Surrogate-model predictions

With estimated r2SCAN+rVV10, we obtain for a ZrB12(110)/fcc Co(110) stack a work of separation of 5.15 J/m2. Calculations on a Co2MnGa(110)/cubic PbTiO3(100) stack with estimated r2SCAN+rVV10 (remark: this method failed a lab check: work of separation) yield a work of separation of 1.98 J/m2. With estimated r2SCAN+rVV10, we obtain for Pcca BiGaO3(100) on Pbcn AlTaO4(010) a work of separation of 1.43 J/m2. Calculations on an In(001)/Ca3Ti2O7(100) stack with estimated r2SCAN+rVV10 (remark: this method failed a lab check: work of separation) yield a work of separation of 0.69 J/m2. Calculations on Bi(0001) deposited on GaN(11−20) with estimated r2SCAN+rVV10 (remark: this method failed its lab check) yield a work of separation of 0.57 J/m2. With estimated r2SCAN+rVV10, we obtain for an Y3Ge5(001)/Cu3Au(110) stack a work of separation of 2.39 J/m2. With estimated r2SCAN+rVV10, we obtain for an AcH2(110)/YNi2(110) stack a work of separation of 1.97 J/m2. With estimated r2SCAN+rVV10, we obtain for a SrPd5(10-10)/SrHg(100) stack a work of separation of 2.97 J/m2. Calculations on a Xe(110)/Li2CeP2(10-11) stack with estimated r2SCAN+rVV10 yield a work of separation of 0.16 J/m2. Calculations on a SrSn(010)/LuPO4(110) stack with estimated r2SCAN+rVV10 (remark: this method failed a lab check: work of separation) yield a work of separation of 0.91 J/m2. With estimated r2SCAN+rVV10, we obtain for a Ni3Sn4(001)/RhSi(100) stack a work of separation of 2.19 J/m2. Calculations on Rh(001) deposited on WO3(−101) with estimated r2SCAN+rVV10 (remark: this method failed a lab check: a work of adhesion's change between two substrates) yield a work of separation of 0.99 J/m2.